Q: What does ML-r²SCAN+rVV10 give for monoclinic K₃InBr₆ (P2₁/c, monoclinic)?
A: The hole mass is 9.6 m_e.

Q: What does ML-DFT-r2SCAN give for Mg3YIrO6 (R-3c)?
A: The hole mass is 2.85 m_e.

Q: What does ML-DFT-r2SCAN give for cubic BeInBS₄ (P2₁3, cubic)?
A: The hole mass is 2.59 m_e.

Task: estimate the ML-r²SCAN+rVV10, without spin-orbit coupling, averaged at 300 K, over all directions result for orthorhombic CaY₄Zn₂Se₅S₄ (Pmmm, orthorhombic).
Answer: mean hole mass 0.73 mₑ

Task: estimate the ML-r²SCAN+U result for cubic Ba₂UWO₆ (Fm-3m, cubic).
Answer: hole mass 1.62 m_e

Task: estimate the ML-r²SCAN+U result for K3PuPd3O8 (C2/m).
Answer: hole mass 6.0 m_e

Task: estimate the ML-r²SCAN+U result for triclinic CuHg₂NiF₈ (P-1, triclinic).
Answer: hole mass 8.7 m_e

Q: What does ML-r²SCAN+rVV10 give for trigonal LiRhSe₂ (P-3m1, trigonal)?
A: The hole mass is 1.22 m_e.

Q: What does ML-DFT-r2SCAN give for trigonal K₂ReF₆ (P-3m1, trigonal)?
A: The hole mass is 19.8 m_e.

Q: What does ML-r²SCAN+rVV10 give for monoclinic C₈H₁₄MgN₄O₈ (P2₁/c, monoclinic)?
A: The hole mass is 9.6 m_e.

Q: What does ML-r²SCAN+rVV10 give for C7H6CuN5 (P21)?
A: The hole mass is 8.9 m_e.

Task: estimate the ML-DFT-r2SCAN result for monoclinic CaSi₄O₉ (P2₁, monoclinic).
Answer: hole mass 8.3 m_e

Q: What does ML-r²SCAN+U+rVV10 give for triclinic FrRb₂CoCl₅ (P-1, triclinic)?
A: The hole mass is 14.5 m_e.

Task: estimate the ML-r²SCAN+rVV10 result for orthorhombic Y₈Se₃S₉ (P2₁2₁2, orthorhombic).
Answer: hole mass 0.98 m_e

Task: estimate the ML-r²SCAN+rVV10 result for monoclinic BaGa₂Cl₈ (P2/c, monoclinic).
Answer: hole mass 6.1 m_e

Task: estimate the ML-r²SCAN+rVV10 result for monoclinic SiP₂O₇NH₃ (C2, monoclinic).
Answer: hole mass 7.6 m_e

Task: estimate the ML-DFT-r2SCAN result for monoclinic Cs₂TlF₅ (C2/m, monoclinic).
Answer: hole mass 9.4 m_e

Q: What does ML-DFT-r2SCAN give for orthorhombic BiNbO₄ (C222₁, orthorhombic)?
A: The hole mass is 1.85 m_e.

Q: What does ML-r²SCAN+rVV10 give for hexagonal AlO(NO₃) (P6₃, hexagonal)?
A: The hole mass is 7.6 m_e.

Task: estimate the ML-r²SCAN+U result for Ba2GaMoO6 (I4/mmm).
Answer: hole mass 4.8 m_e

Q: What does ML-DFT-r2SCAN give for monoclinic Na₂PaUO₆ (P2₁/c, monoclinic)?
A: The hole mass is 25.7 m_e.

Task: estimate the ML-DFT-r2SCAN result for triclinic Cs₂Rb₃AgBr₇F₄₁ (P1, triclinic).
Answer: hole mass 34 m_e

Task: estimate the ML-r²SCAN+U result for tetragonal Cr₂ZrSn₄O₁₂ (P4/nbm, tetragonal).
Answer: hole mass 7.1 m_e

Task: estimate the ML-r²SCAN+rVV10 result for monoclinic K₃LaSc₂Te₆ (C2/m, monoclinic).
Answer: hole mass 0.52 m_e